A fitted model's guesses for real and hypothetical materials (not first-principles results).

[ML-r2SCAN] NiCoAl2 in I4/mmm, (100) surface: work function = 4.87 eV
[ML-r2SCAN] La8Ru2C in C2/m, (112) surface: work function = 2.71 eV
[ML-r2SCAN] PrZr3V3N2O4 in P1, triclinic, (1-11) slab: work function = 2.87 eV
[ML-r2SCAN+rVV10] Nb2Te3 in C2/m, (20-1) surface: work function = 4.83 eV